Machine-learning estimates, not calculations

According to ML-r²SCAN+rVV10, a BaMoO3 (100) (Pm-3m)/Ti2C (110) (Fd-3m) stack has a work of separation of 3.8 J m-2.

According to ML-r²SCAN+rVV10, I4/mcm Nb5Si3(110) on Fm-3m Pd(100) has a work of separation of 4.59 J m-2.

At the ML-r²SCAN+rVV10 level, P42/mnm SnO2(100) on R-3c IrF3(01-12) shows a work of separation of 1.66 J m-2.

According to ML-r²SCAN+rVV10, a ZnO (10-10) (P63mc)/CaMg2N2 (10-11) (P-3m1) stack has a work of separation of 1.41 J m-2.

At the ML-r²SCAN+rVV10 level, P63/mmc NiSb(10-11) on R-3m PdCoO2(01-12) shows a work of separation of 1.95 J m-2.

At the ML-r²SCAN+rVV10 level, Fdd2 PtF4(110) on Pc Ag2ZnSiO4(010) shows a work of separation of 1.49 J m-2.

According to ML-r²SCAN+rVV10, a Pt5Se4 (001) (P21/c)/PdS (110) (P42/m) stack (remark: this method failed a lab check: work of separation) has a work of separation of 0.79 J m-2.

At the ML-r²SCAN+rVV10 level, a HfMo2 (100) (Fd-3m)/LaSe (100) (Fm-3m) stack shows a work of separation of 2.03 J m-2.

At the ML-r²SCAN+rVV10 level, RuAl(110) on N-ended TaN(0001) (tungsten carbide structure) (remark: this method has passed no lab check, and failed one on pairs that react) shows a work of separation of 4.04 J m-2.

At the ML-r²SCAN+rVV10 level, P63/mmc Tm(10-10) on C2/m CoGe(110) shows a work of separation of 3.63 J m-2.

According to ML-r²SCAN+rVV10, the interface between Rh (001) and MgSiN2 (100) (remark: this method failed its lab check) has a work of separation of 2.89 J m-2.

According to ML-r²SCAN+rVV10, a NbIr (110) (P4/mmm)/La2BiO2 (103) (I4/mmm) stack has a work of separation of 2.27 J m-2.